| crystal | method | remark | mass density (ρ) [g/cm3] |
|---|---|---|---|
| amorphous Ni22W26Ag27Mg25 | ML-r²SCAN | a learned potential made the glass | 9.9 |
| melt-quenched amorphous Sc0.68In0.32O0.673N0.551 | ML-r2SCAN+rVV10 | a learned potential made the glass | 4.9 |
| amorphous Si50Sc33Zn17 oxynitride with 50% N | ML-r2SCAN+rVV10 | a learned potential made the glass | 3.5 |
| melt-quenched amorphous Hf0.67Al0.29Zr0.04O1.419N0.291 | ML-r2SCAN+rVV10 | a learned potential made the glass | 8.1 |
| melt-quenched amorphous Co47Si36P17 | ML-r²SCAN | a learned potential made the glass | 6.1 |
| melt-quenched amorphous Fe36B40Si24 | ML-r²SCAN | a learned potential made the glass | 5.7 |
| melt-quenched amorphous In11S40Zr49 | ML-r2SCAN+rVV10 | a learned potential made the glass | 5.7 |
| amorphous Nb21Te79 | ML-r2SCAN+rVV10 | a learned potential made the glass | 5.6 |
| melt-quenched amorphous 51SnO2–44.8ZnO–4.2In2O3 (mol%) | ML-r2SCAN+rVV10 | a learned potential made the glass | 6.3 |
| amorphous Ti68Hf32 oxide | ML-r2SCAN+rVV10 | a learned potential made the glass | 5.8 |
| melt-quenched amorphous 28.2Ga2O3–42.3SnO2–29.5ZnO (mol%) | ML-r2SCAN+rVV10 | a learned potential made the glass | 5.9 |
| a-Ca57W24Mg19 | ML-r²SCAN | a learned potential made the glass | 3.6 |
| melt-quenched amorphous Si0.94Al0.06O1.133N0.558 | ML-r2SCAN+rVV10 | a learned potential made the glass | 2.6 |
| melt-quenched amorphous 30SrO–29BaO–21SiO2–20ZnO (mol%) | ML-r2SCAN+rVV10 | a learned potential made the glass | 4.7 |
| melt-quenched amorphous 50.9SnO2–16.1Ga2O3–24.8HfO2–8.1Al2O3 (mol%) | ML-r2SCAN+rVV10 | a learned potential made the glass | 6.6 |
| amorphous Hf58Si24P18 oxide | ML-r2SCAN+rVV10 | a learned potential made the glass | 6.1 |